Surrogate-model predictions for known or invented materials (not calculations).

With ML-DFT-r2SCAN, we obtain for hexagonal La5Mg2N6 (lanthanum magnesium nitride) (P63/mmc) a predicted band gap of 0.00 eV.
With ML-DFT-r2SCAN, we obtain for Mg4V3N6 (I-4m2) an E_f of -1.11 eV atom⁻¹.
With ML-r²SCAN+rVV10 with HSE06 band edges, we obtain for Fm-3m GeTe(110) on Pm-3m CsAu(110) a valence band offset (GeTe relative to CsAu) of 0.66 eV.
With ML-DFT-HSE06, we obtain for triclinic H25Pb3C30Br4N3O9 (P-1) a predicted band gap of 3.05 eV.
With ML-DFT-r2SCAN, we obtain for a dilute Se solute in fcc Rh an enthalpy of dissolution of the solute from its elemental form of 1.02 eV.
With ML-HSE06 + spin-orbit coupling, we obtain for SiGe (15.625% Ge)/AlAsP (62.5% P), coherently strained to (001)-oriented GaP (remark: this method failed a lab check) a valence band offset (Si0.84375Ge0.15625 relative to AlAs0.375P0.625) of 0.66 eV.
With ML-DFT-r2SCAN, we obtain for a neutral Fe monovacancy (V_Fe) in cubic W-Fe-Ru compound WFe4Ru (F-43m) (Fe-rich regime) an E_form of 1.79 eV.
Calculations on orthorhombic SrZn3Fe2GeC4O16 (Fdd2) (300 K) with ML-r²SCAN+U yield a lattice thermal conductivity without isotope scattering of 1.70 W m-1 K-1.
With ML-r²SCAN+U, we obtain for AlSO4·H2O (C2/c) an elastic shear modulus of 46.4 GPa.
With ML-DD-RSH-CAM, we obtain for an Al-on-Ti antisite defect (Al_Ti) in monoclinic AgAlTi2O6 (silver aluminum titanium oxide) (C2/c) (remark: further charges may be stable) an E(-1/0) - E_VBM of 1.92 eV.
With ML-DFT-r2SCAN, we obtain for hexagonal VPtGe (vanadium platinum germanide) (P-62m) a predicted band gap of 0.00 eV.
With ML-r²SCAN+rVV10 with HSE06 band edges, we obtain for the cubic Gd3Ga5O12 (110)/cubic Si (111) interface (remark: 4f levels left out) a valence band offset (Gd3Ga5O12 relative to Si) of -3.38 eV.
Calculations on tetragonal Rh5ZnAs (rhodium zinc arsenide) (P4/mmm) with ML-DFT-r2SCAN yield a bulk modulus B of 215 GPa.
With ML-DFT-PBEsol, we obtain for the (102) surface of Ag2MgSiTe4 (I-42m) a γ_surf of 0.33 J m-2.
Calculations on orthorhombic SrLaAgTeO2 (Cmcm) with ML-r²SCAN+rVV10 yield a hole mass of 0.62 mₑ.
Calculations on triclinic SmWO3N (P-1) with ML-DFT-r2SCAN yield a static dielectric constant of 15.7.
Calculations on tetragonal La2CoRhC (lanthanum cobalt rhodium carbide) (P4/mmm) with ML-DFT-r2SCAN yield an elastic shear modulus of 36.5 GPa.
With ML-DFT-r2SCAN, we obtain for the (001) surface of VTa2N (P4/nmm) a r²SCAN ΔE_ads(H) of 0.09 eV.
Calculations on a Se-on-Zn antisite defect (Se_Zn) in monoclinic Zn3TeSe2 (Cc) with ML-DD-RSH-CAM (remark: further charges may be stable) yield an E(0/+1) - E_VBM of 0.72 eV.
With ML-DFT-r2SCAN, we obtain for monoclinic Hf12Zr4Zn3Cr10Pt2 (Pm) a Drude plasma energy ħΩ_p of 1.72 eV.
With ML-DFT-r2SCAN, we obtain for the trigonal Sc2GeSe(20-21) surface (P3121) a γ_surf of 0.90 J m-2.
With ML-DFT-r2SCAN, we obtain for La on AlGaSb2(001) a γ_int of -3.19 J m-2.
With ML-r²SCAN with HSE06 band edges, we obtain for substitutional vanadium on the Cu site in monoclinic Cu2Ga2TeS3 (C2) (in the growth environment that most promotes this defect) (remark: further charges may be stable) an energy of defect formation with the Fermi level at the gap centre of 1.44 eV.
Calculations on amorphous Sb63S31Se6 with an ML model of a learned potential yield a density ρ of 5.15 g/cm³.
Calculations on cubic MoN2 (molybdenum nitride) (Fd-3m) with ML-DFT-r2SCAN yield an electron effective mass of 0.249 mₑ.
With ML-DFT-r2SCAN, we obtain for the hexagonal Sc2Nb7MoPtC4(10-11) surface (P63/mmc) a workfunction of 3.72 eV.
With ML-r²SCAN+rVV10, we obtain for amorphous antimony-phosphorus (43 at.% Sb and 57 at.% P) (remark: a learned potential made the glass) a formation energy E_f of 0.15 eV atom⁻¹.
With ML-r²SCAN+rVV10, we obtain for a-Ti-Zr-La-O (cation ratio Ti:Zr:La = 43:31:26) (remark: a learned potential made the glass) a modulus of elasticity of 112 GPa.
Calculations on orthorhombic TmAgTe2 (thulium silver telluride) (Pca21) with ML-DFT-HSE06 yield a high-frequency relative permittivity of 9.0.
Calculations on the Re3Ru/HfSiO4 interface with ML-DFT-r2SCAN (remark: a learned potential made the glass; this method failed a lab check) yield an EWF of 4.45 eV.
With ML-r²SCAN+rVV10, we obtain for amorphous Al78Zr22 oxynitride with 24% N (remark: a learned potential made the glass) a formation energy E_f of -2.82 eV atom⁻¹.
With ML-DFT-r2SCAN, we obtain for hexagonal LaPO4 (remark: without LO-TO splitting) a highest phonon wavenumber at q = 0 (without LO–TO splitting) of 1113 cm-1.